ML estimates for known or invented materials (not calculations)

crystal, symmetry, theory, imaginary dielectric function ε_2 (interband only) at 2 eV
Ga4GeAs3, P-43m, ML-r²SCAN+rVV10, 2.27
La3Ru2PdIn3, P-62m, ML-DFT (r2SCAN), 21.1
YNi2Al5, Immm, ML-DFT (r2SCAN), 23.3
Ca2InGa3Si4, P-4m2, ML-DFT (r2SCAN), 22.2
PaHfMoRe3, P6_3mc, ML-DFT (r2SCAN), 33.8
Mg6Ni2As, Immm, ML-DFT (r2SCAN), 21.0
Tb6Zn5In, Immm, ML-DFT (r2SCAN), 21.2
NiCu4Cd3, I4/mmm, ML-DFT (r2SCAN), 12.6
La3BiPN, P21/m, ML-r²SCAN+rVV10, 7.4
BaCa5Y3AlCo2, P-6, ML-DFT (r2SCAN), 13.7
V2PdIr5, Pbam, ML-DFT (r2SCAN), 52.0
Ru2CoRh, Pmmm, ML-DFT (r2SCAN), 40.2
Y2Ni4RhSi3, P-4m2, ML-DFT (r2SCAN), 16.0
Ba2Sb, R-3m, ML-DFT (r2SCAN), 4.99
Ba2La4As3O2, I4/mmm, ML-r²SCAN+rVV10, 3.76
CaPd2Ge6, Immm, ML-DFT (r2SCAN), 22.6
Ca3Cu4Mg4, C2/m, ML-DFT (r2SCAN), 7.3
Zr2ScNbGeSbP2, C2/m, ML-DFT (r2SCAN), 17.0
Ga4Mn5Ge, P4/mmm, ML-DFT (r2SCAN), 19.5
Pd3CuGa, Cmcm, ML-r²SCAN+rVV10, 14.6
W3Ga, Pm-3n, ML-DFT (r2SCAN), 27.3
Zr7CoPt12Au7, P-4, ML-DFT (r2SCAN), 23.5
CaAu5Sc2, Immm, ML-DFT (r2SCAN), 13.3
MoMnCoGe, F-43m, ML-DFT (r2SCAN), 31.1
TiAg6Sb, P4/mmm, ML-DFT (r2SCAN), 21.7
Co4RhO, P2/m, ML-r²SCAN+rVV10, 23.2
AuAg12Sn3, P4/mmm, ML-DFT (r2SCAN), 7.2
Sr6Ga5, Immm, ML-DFT (r2SCAN), 11.7
Ag6Li, R-3m, ML-DFT (r2SCAN), 0.82
GeAu3Zn3, R-3, ML-DFT (r2SCAN), 26.8
Au3Si2Te2, R3m, ML-DFT (r2SCAN), 16.4
RhPdCu2, Fm-3m, ML-DFT (r2SCAN), 19.4